Estimated by a model fitted to DFT

[surrogate r2SCAN+rVV10] Pbcn MgTe2O5(010) on P-3m1 SrZn2P2(0001): work of separation per unit area = 0.68 J m-2
[surrogate r2SCAN+rVV10] P63mc AlN(10-10)/Cmcm TlI(010) interface: work of separation per unit area = 0.91 J m-2
[surrogate r2SCAN+rVV10] P4/nmm LaSF(001)/F-43m CdS(110) interface: work of separation per unit area = 0.73 J m-2
[surrogate r2SCAN+rVV10] P-3m1 TiTe2(0001)/Pm-3n Nb3Pt(111) interface: work of separation per unit area = 2.18 J m-2
[surrogate r2SCAN+rVV10] Fm-3m Cu(110)/C2/m Y2Si2O7(010) interface (remark: this method failed a lab check: work of separation): work of separation per unit area = 1.06 J m-2
[surrogate r2SCAN+rVV10] P63/mmc WB2(0001)/P-3m1 La2O3(0001) interface (remark: this method failed a lab check: work of separation): work of separation per unit area = 1.77 J m-2
[surrogate r2SCAN+rVV10] Cmc21 WP2(021)/Fm-3m Ag(111) interface: work of separation per unit area = 1.55 J m-2
[surrogate r2SCAN+rVV10] Pm-3m Ti3AlC(100)/Imma BaPbO3(001) interface (remark: this method failed a lab check: work of separation): work of separation per unit area = 5.2 J m-2
[surrogate r2SCAN+rVV10] P63/mcm Hf5Ge3(0001)/R-3m RbErO2(10-14) interface (remark: this method failed a lab check: work of separation): work of separation per unit area = 1.62 J m-2
[surrogate r2SCAN+rVV10] Pm-3m CoAl(110)/Pnma TiB(001) interface: work of separation per unit area = 3.8 J m-2
[surrogate r2SCAN+rVV10] Cmcm HfSi2(021)/R-3m BaGeF6(11-20) interface (remark: this method failed a lab check: work of separation): work of separation per unit area = 0.35 J m-2
[surrogate r2SCAN+rVV10] Fm-3m LuS(100)/I4/mmm BaO2(001) interface (remark: this method failed a lab check: work of separation): work of separation per unit area = 4.34 J m-2
[surrogate r2SCAN+rVV10] P4/nmm LaCuOS(102)/Fm-3m CaS(100) interface: work of separation per unit area = 1.07 J m-2
[surrogate r2SCAN+rVV10] RuAl(110) in contact with SnO(001) (remark: this method failed a lab check: a work of adhesion's change between two substrates): interface separation energy = 1.58 J m-2
[surrogate r2SCAN+rVV10] Fm-3m Pt(110) on P21/c LaTaO4(001) (remark: this method failed a lab check: work of separation): work of separation per unit area = 1.4 J m-2
[surrogate r2SCAN+rVV10] Pnma YScO3(100)/P2/c YTaO4(001) interface: work of separation per unit area = 1.97 J m-2
[surrogate r2SCAN+rVV10] Fm-3m ThO2(110)/Ibam SiSe2(010) interface: work of separation per unit area = 0.43 J m-2
[surrogate r2SCAN+rVV10] P4/mmm MnPd(001) on Fm-3m Co2MnSi(110): work of separation per unit area = 3.8 J m-2
[surrogate r2SCAN+rVV10] Fm-3m Al(100)/Im-3m Li(100) interface: work of separation per unit area = 1.71 J m-2
[surrogate r2SCAN+rVV10] Fm-3m Pd(111) on I4/mcm V5Si3(100): work of separation per unit area = 4.91 J m-2
[surrogate r2SCAN+rVV10] P-3m1 SiTe2(0001) on Cmcm VB(010): work of separation per unit area = 3.07 J m-2
[surrogate r2SCAN+rVV10] R-3m Y2C(0001)/P-1 CaGe2O5(100) interface (remark: this method failed a lab check: work of separation): work of separation per unit area = 3.23 J m-2
[surrogate r2SCAN+rVV10] NiAl(110) on MgB-ended MgB2(10−14) (aluminium diboride structure) (remark: this method has passed no lab check, and failed one on pairs that react): interface separation energy = 2.3 J m-2
[surrogate r2SCAN+rVV10] Im-3m Ta(110)/I4/mmm HfH2(112) interface: work of separation per unit area = 3.12 J m-2